Surrogate-model predictions

## CoAl(110)–TiO₂(101) (anatase structure) interface
estimated r2SCAN+rVV10 results
remark: this method failed a lab check: a work of adhesion's change between two substrates
ideal work of separation (W_sep): 1.11 J m⁻²

## TmTl(111) on a SrMg₂N₂(0001) substrate
estimated r2SCAN+rVV10 results
remark: this method failed a lab check: work of separation
separation work: 1.38 J m⁻²

## Sr(111)–Ta₂O₅(100) (B-type pentoxide type) interface
estimated r2SCAN+rVV10 results
remark: this method failed a lab check: a work of adhesion's change between two substrates
ideal work of separation (W_sep): 1.35 J m⁻²

## AlTi₄N₃(0001) on a ZnSiN₂(010) substrate
estimated r2SCAN+rVV10 results
remark: this method failed a lab check: work of separation
separation work: 3.77 J m⁻²

## Co₂FeSi(110) on a bcc W(111) substrate
estimated r2SCAN+rVV10 results
separation work: 5.22 J m⁻²

## La₁₀Si₈O₃(101̄0) on a Cu₃Ge(100) substrate
estimated r2SCAN+rVV10 results
separation work: 2.11 J m⁻²

## Ir₂P(111) on an Al(110) substrate
estimated r2SCAN+rVV10 results
separation work: 3.9 J m⁻²

## SmRh(111) on an ε-GaSe(0001) substrate
estimated r2SCAN+rVV10 results
remark: this method failed a lab check: work of separation
separation work: 1.17 J m⁻²

## P63/mmc Tm(0001) on Pm-3m TiRu(110)
estimated r2SCAN+rVV10 results
separation work: 3.63 J m⁻²

## P-3m1 Ni2In3(0001) on R-3m RbLaS2(0001)
estimated r2SCAN+rVV10 results
remark: this method failed a lab check: work of separation
separation work: 0.32 J m⁻²

## Pnma IrSi(010) on P42/mnm RuO2(101)
estimated r2SCAN+rVV10 results
separation work: 2.93 J m⁻²

## C2/m Ni3Sn4(001) on Fm-3m VH2(110)
estimated r2SCAN+rVV10 results
separation work: 2.23 J m⁻²

## Bi₂GeO₅(100) on a hexagonal GaN(112̄0) substrate
estimated r2SCAN+rVV10 results
separation work: 2.66 J m⁻²

## TaO₂(100) on a Ti(0001) substrate
estimated r2SCAN+rVV10 results
separation work: 4.01 J m⁻²

## AlTi₄N₃(0001) on a RuAl(110) substrate
estimated r2SCAN+rVV10 results
separation work: 5.29 J m⁻²

## Imm2 Cu2SnTe3(101) on P63/mmc Mo2GaC(0001)
estimated r2SCAN+rVV10 results
separation work: 2.8 J m⁻²

## LiTl(110) on a RbGeI₃(110) substrate
estimated r2SCAN+rVV10 results
remark: this method failed a lab check: work of separation
separation work: 0.42 J m⁻²

## Sc₅Ge₃(101̄0) on a LaH₂(110) substrate
estimated r2SCAN+rVV10 results
separation work: 1.59 J m⁻²

## RhTe(101̄0) on a NaCl(100) substrate
estimated r2SCAN+rVV10 results
remark: this method failed a lab check: work of separation
separation work: 0.21 J m⁻²

## Hf₅Si₃(101̄0) on a MgGeN₂(010) substrate
estimated r2SCAN+rVV10 results
remark: this method failed a lab check: work of separation
separation work: 3.09 J m⁻²

## TiAl₃(112) on an Ir₂Si(001) substrate
estimated r2SCAN+rVV10 results
separation work: 4.31 J m⁻²

## Ir(111) on a BeO(0001)A substrate
estimated r2SCAN+rVV10 results
remark: this method failed a lab check: work of separation
separation work: 1.91 J m⁻²

## CrB₄(100) on an AgGaSe₂(110) substrate
estimated r2SCAN+rVV10 results
remark: this method failed a lab check: work of separation
separation work: 2.62 J m⁻²

## Hf₂Si(001) on a Mo₃Al₂C(100) substrate
estimated r2SCAN+rVV10 results
separation work: 5.2 J m⁻²